Estimates, from a fitted model

For each compound: ML-estimated volume per atom [Å³]; ML-estimated shear modulus [gigapascals]
NaLi$_{3}$C$_{0.06}$Si$_{5.94}$ (#62) is 17.93, 30.0
LiZr$_{2}$FeF$_{11}$ is 13.66, 27.4
Fe$_{2}$P$_{3}$H$_{3}$PbO$_{9}$ is 12.10, 29.8
Ce$_{3}$Ga$_{2}$N$_{4}$ is 15.40, 72
RbGaAs$_{2}$S$_{7}$ is 25.6, 10.8
titanium diarsenide is 16.80, 79
Ba$_{3}$SnGeAs$_{4}$ is 31.2, 22.9
PbSrSi$_{2}$O$_{6}$ is 14.02, 43.9
Ge$_{6}$Cl$_{2}$O$_{11}$ is 14.52, 33.8
Li$_{2}$Sm$_{5}$Si$_{7}$ (#19) is 20.7, 55
BaTi$_{4}$Ni$_{3}$O$_{12}$ is 10.81, 85
Na3Mo12PO40 is 13.83, 30.1
Na$_{4}$SeI$_{2}$O$_{4}$ is 20.5, 12.4
PrSb2Ni2 (I4/mmm) is 19.42, 40.9
MnH5C3SeO6 is 10.95, 13.4
O$_{6}$SbSr$_{2}$Tb is 14.20, 73